- ScRh₃/AlSb(001): ML-r²SCAN interfacial energy γ -0.3 J/m²
- TiSi/AlN(000-1): ML-r²SCAN interfacial energy γ 2.3 J/m²